Machine-learning estimates, not calculations

ML-estimated r2SCAN+rVV10 gives monoclinic TaAs2(20-1)/rock-salt CdO(100) (remark: this method failed a lab check: work of separation) a work of separation of 0.99 J/m². ML-estimated r2SCAN+rVV10 predicts that cubic YPt3(100)/cubic YSe(100) has a work of separation of 3.35 J/m².